These calculated values have been blurred a little, so none is exact

We ran approximate HSE06 on Y substituting for Hf and substitutional In on the Hf site on neighbouring sites in monoclinic HfO2 (P21/c) and found that its fixed-charge binding energy (q = -2) is -0.41 eV.